# Values estimated by a neural network for real and hypothetical materials (not simulated directly)

Ba-Cu-Sn compound Ba₂Cu₇Sn (P4̄m2, No. 115) by ML-r2SCAN -> highest plasma frequency 4.4 eV
La₇ScAlGa₇Sb₁₆ (Cmmm, No. 65) by ML-r²SCAN+rVV10 -> highest plasma frequency 4.0 eV
Cr-Ni-Pd compound Cr₃Ni₃Pd₂ (Pmmm, No. 47) by ML-r2SCAN -> highest plasma frequency 3.8 eV
Sc-Rh-Sn compound Sc₆RhSn₂ (P6̄2m, No. 189) by ML-r2SCAN -> highest plasma frequency 3.7 eV
Sc-Rh-Cu compound Sc₃RhCu₂ (P3̄m1, No. 164) by ML-r2SCAN -> highest plasma frequency 4.8 eV
Mg-Au-Cu compound Mg₂AuCu (P6/mmm, No. 191) by ML-r2SCAN -> highest plasma frequency 7.7 eV
SbSn₂Pd₉ (P4/mmm, No. 123) by ML-r2SCAN -> highest plasma frequency 3.2 eV
Y₃ZrNb₃Al₃Fe₃Ir₃ (R3m, No. 160) by ML-r2SCAN -> highest plasma frequency 1.6 eV
SrAuGe (strontium gold germanide) (P6₃/mmc, No. 194) by ML-r2SCAN -> highest plasma frequency 5.3 eV
NbGe₄Mo₉Pt₁₂ (P2, No. 3) by ML-r2SCAN -> highest plasma frequency 3.1 eV
Ca₁₅Gd₃Fe₃Ni₂Rh₁₈ (Immm, No. 71) by ML-r2SCAN -> highest plasma frequency 3.4 eV
Sr-Sc-Sn compound SrScSn (Cmm2, No. 35) by ML-r2SCAN -> highest plasma frequency 1.1 eV
Sc-Ru-Mo compound Sc₃RuMo₂ (P4/mmm, No. 123) by ML-r2SCAN -> highest plasma frequency 6.2 eV
Ba₂CuSbAs (Cmc2₁, No. 36) by ML-r²SCAN+rVV10 -> highest plasma frequency 3.4 eV
Nb₂Sb (niobium antimonide) (Pnma, No. 62) by ML-r2SCAN -> highest plasma frequency 3.9 eV
Eu2GaSn4 (I4/mmm) by ML-r2SCAN -> highest plasma frequency 4.3 eV